The ML-estimated atomic volume Ω exhibited by monoclinic H2PtN4O12 (P2_1/c, no. 14) is 12.04 Å³/atom.

The ML-estimated atomic volume Ω exhibited by Ge4H7NO is 12.59 Å³/atom.

The ML-estimated atomic volume Ω exhibited by CoP2H7C6ClO3 is 12.33 Å³/atom.

The ML-estimated atomic volume Ω exhibited by Co2SO3Cl2 is 16.68 Å³/atom.

The ML-estimated atomic volume Ω exhibited by NbMoN is 12.03 Å³/atom.

The ML-estimated atomic volume Ω exhibited by Hf3Ta2Co9 is 13.49 Å³/atom.

The ML-estimated atomic volume Ω exhibited by EuS2 is 22.4 Å³/atom.

The ML-estimated atomic volume Ω exhibited by K2Al2As3 is 27.1 Å³/atom.

The ML-estimated atomic volume Ω exhibited by Sc4Ni is 20.3 Å³/atom.

The ML-estimated atomic volume Ω exhibited by MnTlSe3 is 24.9 Å³/atom.

The ML-estimated atomic volume Ω exhibited by HoVH5CO7 is 9.59 Å³/atom.

The ML-estimated atomic volume Ω exhibited by NaPO2 is 14.09 Å³/atom.

The ML-estimated atomic volume Ω exhibited by KCl6C6 is 19.86 Å³/atom.

The ML-estimated atomic volume Ω exhibited by FeH4N2 is 8.83 Å³/atom.

The ML-estimated atomic volume Ω exhibited by H2SnCO3SF3 is 12.63 Å³/atom.

The ML-estimated atomic volume Ω exhibited by Rb3CuCl5 is 28.9 Å³/atom.